Estimated by a model fitted to DFT

- rhombohedral PtTe(0001)/cubic GaP(111)A interface: surrogate r²SCAN+rVV10 (remark: this method failed a lab check: work of separation) W_sep 0.7 J/m²
- rhombohedral Ba2PCl(10-14)/tetragonal CuBS2(110) interface: surrogate r²SCAN+rVV10 W_sep 0.9 J/m²
- P63/mmc Ru(0001) on F-43m AgI(100): surrogate r²SCAN+rVV10 (remark: this method failed a lab check: work of separation) W_sep 1.6 J/m²
- P6/mmm ThIr5(11-21) on Pm-3m FeCo(110): surrogate r²SCAN+rVV10 W_sep 4.2 J/m²
- Au(001) coating on ZnO(11−20): surrogate r²SCAN+rVV10 (remark: this method failed a lab check: a work of adhesion's change between two substrates) W_sep 1.1 J/m²
- P63/mmc Tm(0001) on P63/mcm Ti5Si3(10-10): surrogate r²SCAN+rVV10 W_sep 3.3 J/m²
- cubic PrHg(111)/hexagonal TaSi2(0001) interface: surrogate r²SCAN+rVV10 W_sep 2.5 J/m²
- F-43m NiMnSb(100) on Pm-3m ThRh3(110): surrogate r²SCAN+rVV10 W_sep 4.1 J/m²
- cubic YAg(110)/tetragonal In(110) interface: surrogate r²SCAN+rVV10 W_sep 1.9 J/m²
- cubic Au(110)/cubic CrN(100) interface: surrogate r²SCAN+rVV10 (remark: this method failed a lab check: work of separation) W_sep 1.6 J/m²
- Pm-3m YPt3(100) on Pm-3m Ca3PN(100): surrogate r²SCAN+rVV10 (remark: this method failed a lab check: work of separation) W_sep 2.7 J/m²
- orthorhombic PdSi(011)/orthorhombic YSi(010) interface: surrogate r²SCAN+rVV10 W_sep 2.3 J/m²